Task: estimate the ML-r²SCAN result for Sr₅Sb₉ (space group Fdd2).
Answer: Drude plasma energy ħΩ_p 1.74 eV

Task: estimate the ML-r²SCAN result for Th₁₆Al₇CrSi₁₆ (space group Cm).
Answer: formation energy -0.65 eV per atom

Task: estimate the ML-r²SCAN result for the (110) surface plane of C₁₅H₁₄N₂ (space group Fdd2) (from the bulk band edges).
Answer: valence band maximum below the vacuum level 5.40 eV

Q: What does ML-r²SCAN give for the (0001) surface plane of Ca₂BiSnO₆ (space group R3)?
A: The surface energy is 0.71 J/m².

Q: What does ML-r2SCAN+rVV10 give for Pd₁₃S₂ (space group P1̄)?
A: The formation energy is -0.11 eV per atom.

Task: estimate the ML-r2SCAN+rVV10 with HSE06 band edges result for cubic Ca₂Ta₂O₇(100) deposited on cubic BaSnO₃(110).
Answer: valence band offset ΔEv (positive if lower in BaSnO₃) 1.65 eV

Task: estimate the ML-HSE result for Cl(O) in Y₂O₃ (space group Pnma) (remark: further charges may be stable).
Answer: (0/1-) charge transition level above the VBM 4.45 eV

Task: estimate the ML-r2SCAN+rVV10 result for RbAgSnAs2 (space group Pnma).
Answer: formation energy -0.29 eV per atom